At the ML-DFT (r2SCAN) level, MgGa6GeP8 in I-42m shows a compression modulus of 82 GPa.
At the ML-DFT (r2SCAN) level, Sc2ZrSn3 in P4/mmm shows a compression modulus of 82 GPa.
At the ML-DFT (r2SCAN) level, NiTaN2 in R-3m shows a compression modulus of 243 GPa.
According to ML-DFT (r2SCAN), FeIn5 in Cmmm has a compression modulus of 51.6 GPa.
According to ML-DFT (r2SCAN), LuB3C3 in P-62m has a compression modulus of 174 GPa.
At the ML-DFT (r2SCAN) level, Ge4TeS3 in P-1 shows a compression modulus of 20.1 GPa.
According to ML-DFT (r2SCAN), C9H10N4O3 in P-1 has a compression modulus of 12.8 GPa.
At the ML-r2SCAN+rVV10 level, BaSr5AsSe6S3 in P-1 shows a compression modulus of 39.1 GPa.
At the ML-DFT (r2SCAN) level, Al5VRh6 in Cmmm shows a compression modulus of 211 GPa.
According to ML-DFT (r2SCAN), Y3Ru2Ir in P4/mmm has a compression modulus of 127 GPa.
According to ML-DFT (r2SCAN), FeSc15O24 in R-3 has a compression modulus of 189 GPa.
At the ML-DFT (r2SCAN) level, Na2HfF6 in P-31m shows a compression modulus of 44.6 GPa.
At the ML-DFT (r2SCAN) level, Sc4Te5 in P-1 shows a compression modulus of 48.8 GPa.
According to ML-r2SCAN+rVV10, Ta2Co2Sb3As in Cc has a compression modulus of 144 GPa.
At the ML-r2SCAN+rVV10 level, CaIn2Sb2 in R-3m shows a compression modulus of 42.5 GPa.
At the ML-r2SCAN+U+rVV10 level, Bi17Re3N34 in P1 shows a compression modulus of 64 GPa.